Estimates, from a fitted model

Columns: ML-estimated mean atomic volume [Å³/atom]; ML-estimated polycrystalline shear modulus [GPa]
SbIO$_{6}$F$_{6}$ | 15.41 10.0
Cs$_{2}$AgPO$_{4}$ | 20.2 11.3
Li3In3Ag2 | 18.83 22.3
ordered HfZn$_{0.5}$Cd$_{0.5}$ | 19.57 48.3
Al$_{13}$N$_{2}$ | 15.93 47.8
Rb2CoH4Mo2O10 | 13.90 14.5
Y4P9Rh8 | 15.40 78
Cu$_{2}$As$_{8}$Se$_{3}$Br$_{2}$ | 25.1 13.7